Estimates, from a fitted model

Columns: ML-estimated C44 [gigapascals]; ML-estimated ΔH_f [eV/atom]; ML-estimated T_m [K]
Be2GeMo2O8 = 71 -2.3 1500
AlSTbTe = 28.0 -1.4 1500
Cr2Ge2.881Sn0.05 = 65 -0.09 1100
Ni0.9Mn0.1C0.87 = 72 0.10 1400
Fm-3m Hf0.8Nb0.2C0.94 = 190 -1.0 3900
W0.6Ru0.4 = 115 0.02 2500
ClRhSe = 15.1 -0.67 1100
Cl4CsLiPb = 6.0 -1.8 720
Co3.04Al0.88Ta0.0784V0.0016 = 105 -0.23 1400
As3Fe = 88 -0.21 1200
Os0.08Rh0.92 = 174 0.02 2000
Ta0.8W0.2 = 87 -0.04 3000
Ce3LiMnO8Sr = 68 -3.3 2000
C2CaCuO6 = 32.5 -1.9 1300
ordered Rb0.5Cs0.5Br = 5.3 -2.1 890
Co7Y2 = 42.6 -0.19 1500
BCe = 41.6 -0.49 1800
HfTa2 = 37.4 -0.05 2600
Fe0.3Os0.7 = 239 0.05 2500
Br18Cl4Cs6Eu2Ir3 = 5.9 -1.5 750
B4.222C0.2N0.8 = 171 -0.40 2300
CoZn = 106 -0.11 1300
Ca4O6Sn = 70 -3.0 2300
Sc0.4Zr0.6 = 36.7 -0.13 1600